According to ML-r²SCAN+rVV10 with HSE06 band edges, an Y(10-10) contact to monolayer Sb2Te3 (remark: this method failed a lab check) has an n-type SBH of 0.02 eV.